{"compound": "(10-11) WZn5 surface", "space_group": "P6322", "method": "ML-r²SCAN", "surface formation energy [J m-2]": 1.5}